Estimated by a model fitted to DFT

{"formula": "Fm-3m Co2MnSn(100) on P63/mmc AuSn(10-11)", "xc": "estimated r2SCAN+rVV10", "separation work [J/m2]": 2.91}